Machine-learning estimates, not calculations

Compound, Functional, Interfacial work of separation [J/m2]
hexagonal sodium peroxide (101̄0) deposited on orthorhombic lanthanum yttrium oxide (001), ML-estimated r²SCAN+rVV10, 1.88
cubic strontium oxide (100) deposited on rhombohedral cadmium cyanamide (112̄0), ML-estimated r²SCAN+rVV10, 0.62